Learned estimates of DFT results for real and hypothetical materials (not simulated directly).

ML-DFT-r2SCAN run on ScVO2(TeO3)2 (P21/c), (001) surface, from the bulk band edges finished: valence band maximum below the vacuum level = 6.67 eV
ML-DFT-r2SCAN run on CuMn(MoO4)2 (#11), (011) face, from the bulk band edges finished: valence band maximum below the vacuum level = 6.38 eV
ML-r2SCAN+U run on AlVO3 (#62), (110) face, from the bulk band edges finished: valence band maximum below the vacuum level = 5.15 eV
ML-r2SCAN+U run on Fr2NaMnO4 (#11), (10-1) face, from the bulk band edges finished: valence band maximum below the vacuum level = 3.22 eV
ML-DFT-HSE06 run on CaTmPbO5 (P1), (011) surface, from the bulk band edges (remark: 4f levels left out) finished: valence band maximum below the vacuum level = 6.62 eV
ML-DFT-HSE06 run on K2Se5 (P212121), (101) surface, from the bulk band edges finished: valence band maximum below the vacuum level = 4.88 eV
ML-r2SCAN+U run on LaNiBi3O7 (#67), (221) face, from the bulk band edges finished: valence band maximum below the vacuum level = 5.05 eV
ML-DFT-r2SCAN run on BeAu2O4 (#129), (100) face, from the bulk band edges finished: valence band maximum below the vacuum level = 7.04 eV